## Ti3WCu2Ga4 (122) (Amm2, no. 38)
an ML model of the study of adsorption in HSE06+D4 (starting from r2SCAN's structures) results
adsorption energy E_ads of CO calculated using HSE06 with the D4 dispersion correction: -2.71 eV

## Ca3AlN3 (100) (P2_1/c, no. 14)
ML-RPBE results
energy of hydrogen adsorption with the revised Perdew–Burke–Ernzerhof (RPBE) functional: -0.66 eV

## HfZrZn (011) (Fmmm, no. 69)
ML-r²SCAN results
CO adsorption energy using the regularized-restored SCAN (r²SCAN) functional: -3.35 eV

## Pt3Ga (101) (P4/mbm, no. 127)
an ML model of the study of adsorption in HSE06 (starting from r2SCAN's structures) results
adsorption energy E_ads of CO calculated with the HSE06 hybrid functional: -1.97 eV

## Cu11Hg4Mo5Se20 (001) (I-42m, no. 121)
an ML model of the study of adsorption in HSE06+D4 (starting from r2SCAN+rVV10's structures) results
adsorption energy E_ads of CO calculated using HSE06 with the D4 dispersion correction: -0.53 eV

## Cu2HgO4 (116) (P4_2/mmc, no. 131)
ML-RPBE results
energy of hydrogen adsorption with the revised Perdew–Burke–Ernzerhof (RPBE) functional: -1.75 eV

## Ga4Al2S9 (0001) (P-3c1, no. 165)
ML-RPBE results
energy of hydrogen adsorption with the revised Perdew–Burke–Ernzerhof (RPBE) functional: 0.31 eV

## Sr2Pt (010) (C2/m, no. 12)
an ML model of the study of adsorption in HSE06+D4 (starting from r2SCAN's structures) results
N adsorption energy (HSE06+D4): -0.08 eV

## Mn7Fe6Si3B3 (Fm-3m), (211) surface
ML-r²SCAN results
meta-GGA (r2SCAN) adsorption energy for *O: -1.55 eV

## CoLa3Si8 (Pm-3m), (100) surface
ML-RPBE results
energy of hydrogen adsorption with the revised Perdew–Burke–Ernzerhof (RPBE) functional: -0.24 eV

## CoNi3Ag4As4 (Pnma), (100) surface
ML-RPBE results
energy of hydrogen adsorption with the revised Perdew–Burke–Ernzerhof (RPBE) functional: 0.07 eV

## Au8Ge (I4/mmm), (301) surface
ML-RPBE results
energy of hydrogen adsorption with the revised Perdew–Burke–Ernzerhof (RPBE) functional: 0.23 eV

## CoVSe4 (100) (Pmn2_1, no. 31)
ML-RPBE results
energy of hydrogen adsorption with the revised Perdew–Burke–Ernzerhof (RPBE) functional: 0.10 eV

## SmSnO2N (010) (Pmc2_1, no. 26)
an ML model of the study of adsorption in HSE06+D4 (starting from r2SCAN+rVV10's structures) results
H adsorption energy (HSE06+D4): -0.93 eV

## LaPd3 (Pm-3m), (111) surface
an ML model of the study of adsorption in HSE06+D4 (starting from r2SCAN's structures) results
C adsorption energy (HSE06+D4): 3.01 eV

## MgNiAu2 (010) (Cmcm, no. 63)
ML-RPBE results
CO adsorption energy (RPBE): -0.38 eV

## Ti3N2 (001) (Immm, no. 71)
ML-RPBE results
energy of oxygen adsorption with the revised Perdew–Burke–Ernzerhof (RPBE) functional: -2.72 eV

## YNiPd2Pt2 (102) (P4/nmm, no. 129)
an ML model of the study of adsorption in HSE06+D4 (starting from r2SCAN's structures) results
F adsorption energy (HSE06+D4): -1.48 eV

## La3AgSi2 (001) (Pnma, no. 62)
an ML model of the study of adsorption in HSE06+D4 (starting from r2SCAN's structures) results
H adsorption energy (HSE06+D4): -0.87 eV

## Gd5Ru2O12 (31-1) (C2/m, no. 12)
ML-RPBE results
energy of hydrogen adsorption with the revised Perdew–Burke–Ernzerhof (RPBE) functional: -0.73 eV

## Pt5ZnAs (P4/nbm), (001) surface
an ML model of the study of adsorption in HSE06 (starting from r2SCAN's structures) results
HSE06-calculated sulfur adsorption energy ΔE_S: -1.29 eV

## Ni2PdSn4 (100) (C2/m, no. 12)
an ML model of the study of adsorption in HSE06 (starting from r2SCAN's structures) results
adsorption energy E_ads of OH calculated with the HSE06 hybrid functional: -0.01 eV

## V5PdSb12 (001) (P1, no. 1)
ML-RPBE results
energy of oxygen adsorption with the revised Perdew–Burke–Ernzerhof (RPBE) functional: 0.07 eV

## Cu3S2 (001) (P2_1/m, no. 11)
ML-RPBE results
energy of oxygen adsorption with the revised Perdew–Burke–Ernzerhof (RPBE) functional: 1.95 eV